Estimated by a model fitted to DFT

| crystal | functional | work per unit area to separate the interface into two free surfaces [J m-2] |
|---|---|---|
| B2 TbZn(100) on a tetragonal MoO2(001) substrate | estimated r²SCAN+rVV10 | 4.04 |
| orthorhombic Cu2GeTe3(101) on a cubic CoSi2(111) substrate | estimated r²SCAN+rVV10 | 1.57 |